Rough figures, taken from calculations and perturbed at random

## garnet Y3Al5O12, Cr interstitial [+3], unpaired electrons: 3
approximate r2SCAN results
migration enthalpy (in all three dimensions): 1.86 eV

## Al2O3 [R-3c], Cu migration by the interstitial mechanism, corundum, charge +1
approximate r2SCAN results
rate-limiting migration barrier (within the (0 0 1) plane): 1.26 eV

## silicon, Ga on Si's site next to interstitial Mn
approximate HSE06 results
binding energy (positive if they attract) (Fermi level at the valence band's top): 1.42 eV

## hexagonal La2O3 [P-3m1], Al_La substitution next to substitutional F on the O sublattice
approximate HSE06 results
remark: a level of Al_La–F_O(-1) may be missing
E(0/-1) − E_VBM: 4.93 eV

## LaAlO3 [R-3c], Zn migration by the interstitial mechanism, rhombohedral, charge +2
approximate HSE06 results
rate-limiting migration barrier (in all three dimensions): 1.36 eV

## wurtzite AlN, S in place of one N atom next to a vacant N site
approximate HSE06 results
complex binding energy, S_N(+1) + v_N(0) → S_N–v_N(+1): 0.06 eV

## α-quartz SiO2, nitrogen in place of one oxygen atom next to a Cu_i interstitial
approximate HSE06 results
binding energy of the pair in charge state 0: 2.37 eV

## 4H-SiC, first-neighbour pair formed by a single Ga atom replacing Si and Cl on the C sublattice
approximate HSE06 results
0/-1 charge-state transition energy above the VBM: 3.46 eV

## monoclinic ZrO2, substitutional Y on the Zr site as a nearest neighbour of a single La atom replacing Zr
approximate HSE06 results
remark: the host may rearrange around La_Zr–Y_Zr(+1)
(+1/0) level measured from the valence band maximum: 0.34 eV

## hafnon, HfSiO4, W_int(+2), unpaired electrons: 2
approximate r2SCAN results
diffusion barrier (along [0 0 1]): 1.06 eV

## In0.5Ga0.5As, with In and Ga in alternate (001) planes (the real alloy is mostly random), Te on As's site next to a vacancy of Ga
approximate HSE06 results
remark: v_Ga can rearrange into a lower defect
binding energy (positive if they attract) (between neutral defects): 1.09 eV

## monoclinic HfO2 [P21/c], 1NN complex of Si at a site normally held by Hf with one S atom in place of a host O atom
approximate HSE06 results
remark: the host may rearrange around S_O–Si_Hf(+8); S_O–Si_Hf(+8) may not be converged; S_O(+8) may not be converged; a level of S_O–Si_Hf may be missing
binding energy at E_F = the host's own trapped hole's level: 2.91 eV

## cubic BN, complex of the N vacancy and substitutional Mg on the B site at nearest-neighbour separation
approximate HSE06 results
position of the +2/+1 level above the VBM: 0.46 eV

## β-Ga2O3, In on Ga's site next to Mg on Ga's site
approximate HSE06 results
binding energy of the complex formed via In_Ga(0) + Mg_Ga(-1) → In_Ga–Mg_Ga(-1): 0.02 eV

## beta-Si3N4 [P63/m], O_i-O_i complex
approximate HSE06 results
remark: O_i–O_i can rearrange into a lower defect
energy of the 0/-1 transition above the valence band top: 1.92 eV

## zinc-blende ZnS, Ag atom occupying a Zn site next to Na on the Zn site
approximate HSE06 results
-1/-2 ionization level above the VBM: 1.5 eV

## In2O3 [Ia-3], interstitial Ca diffusion, bixbyite, charge +2
approximate r2SCAN results
kinetic barrier to long-range diffusion (in all three dimensions): 1.79 eV

## HfZrO4 [Pc], single Y atom replacing Zr next to C at a site normally held by O, an ordered alloy
approximate HSE06 results
energy released by the reaction C_O(+3) + Y_Zr(-1) → C_O–Y_Zr(+2): 0.7 eV

## Ir, Ga_Ir with a neighbouring V_Ir, fcc
approximate r2SCAN results
long-range migration barrier (in all three dimensions): 2.34 eV

## romarchite (SnO), F atom occupying an O site next to a H atom at an interstitial site
approximate HSE06 results
binding energy at E_F = mid-gap: -0.06 eV

## zinc-blende GaSb, Si on Sb's site next to a vacancy of Ga
approximate HSE06 results
remark: Si_Sb–v_Ga can rearrange into a lower defect
binding energy (positive if they attract) (Si_Sb(-1) + v_Ga(-2) → Si_Sb–v_Ga(-3)): -0.55 eV

## diamond-cubic Ge, As_Ge-C_Ge pair
approximate HSE06 results
ε(0/-1) − E_V: 0.55 eV

## zincite (ZnO), complex of one Na atom in place of a host Zn atom and Al occupying one Zn site at nearest-neighbour separation
approximate HSE06 results
remark: a level of Na_Zn may be missing
E_B (neutral): 3.52 eV

## bcc Nb, vacancy-assisted Pt on Nb sites (with V_Nb)
approximate r2SCAN results
hopping barrier for long-range diffusion (in all three dimensions): 1.61 eV